Estimates, from a fitted model

Each compound, then its ML-estimated bandgap [electronvolts]
Co2 Mo1 O7 W1: 1.7
GeTe0.9S0.1: 0.68
Ba4Ca2Tl2HgO10: 2.4
Ag2 Eu1 Ge1 Te4: 1.1
Cu2ZnSn0.28Ge0.72S4: 1.9
Cs1 Lu7 O11: 5.2
Sc4Te2Se2Ge3S6: 1.3
Cs0.52Rb0.48SnCl3: 3.1